These calculated values have been blurred a little, so none is exact.

If approximate r²SCAN is used for the Si–vacancy pair moving on the W sublattice in W, the resulting solute-vacancy binding energy (positive = attractive) is about 0.4 eV.
The table lists the approximate r²SCAN solute-vacancy binding energy (positive = attractive) for Si migration by the vacancy mechanism in Cu (Fm-3m, fcc, on Cu's site, paired with a vacancy of Cu) as about 0.11 eV.
For a system consisting of the Ge–vacancy pair moving on the Mo sublattice in Mo, the approximate r²SCAN solute-vacancy binding energy (positive = attractive) is about 0.4 eV.
For the Au–vacancy pair moving on the Ti sublattice in hcp Ti (P63/mmc), the solute-vacancy binding energy (positive = attractive) at the approximate r²SCAN level of theory is about 0.19 eV.
Note that the approximate r²SCAN solute-vacancy binding energy (positive = attractive) for Ag migration by the vacancy mechanism in Au (Fm-3m, fcc, on Au's site, paired with a vacancy of Au) is about -0.05 eV.
In this work, the solute-vacancy binding energy (positive = attractive) for the W–vacancy pair moving on the Pt sublattice in Pt at the approximate r²SCAN level is 0.07 eV.
For reference, the approximate r²SCAN solute-vacancy binding energy (positive = attractive) for the Mo–vacancy pair moving on the Ta sublattice in bcc Ta (Im-3m) is 0.15 eV.
The solute-vacancy binding energy (positive = attractive) obtained with approximate r²SCAN for the Zr–vacancy pair moving on the Rh sublattice in Rh is about 0.2 eV.
The predicted solute-vacancy binding energy (positive = attractive) for the Ge–vacancy pair moving on the Ti sublattice in hcp Ti (P63/mmc), using approximate r²SCAN, is about 0.14 eV.
System: Ti migration by the vacancy mechanism in Ir (Fm-3m, fcc, on Ir's site, paired with a vacancy of Ir); functional: approximate r²SCAN; solute-vacancy binding energy (positive = attractive): about -0.26 eV.
